Estimates, from a fitted model

# ML-estimated volume per atom [Å³]
Pd1.25Pt3.75Cu = 14.47
P2_1/c NbH8N2F7 = 9.19
Rb2BeSiO4 = 14.22
Hg3AsFO4 = 14.98
Na4SiTe4 = 31.5
Fm-3c VNi13 = 11.00
Ca0.96Cd0.04LaTiFeO6 = 11.82
EuSi4 = 19.61
P2/c YbZnB8W2 = 9.62
YbGeAu0.9B0.1 = 20.0
Ho2CdSe2O2 = 20.0
P21/c BaNa8C4SClO = 20.0
TiFeP = 12.44
P-3m1 GaFeCu2O4 = 11.29
Cs3MnNb3Ga2Cl26 = 28.5
CeY6SiN3O8 = 14.24
Cl2Ga6H8N2Pd = 14.48
V0.02Mn0.98 = 12.27
Zn7InGaTe2Se8 = 24.8
Gd4Al5Ge6 = 20.0
LiFeI3 = 30.9
BaBi2S3.88O0.12 = 27.5
Ba7Si6 = 32.5
Ce2Mn5C3 = 13.22
CuAs2H8CN2O5 = 10.04
AlTeH9N3 = 12.07
EuLuAgSe3 = 24.9
Y2Si3Pd = 19.11
BaSe0.7S0.3 = 34.7
MnHg(SeCS)4 = 23.8
MgNiMnO4 = 10.12
ErS2 = 19.40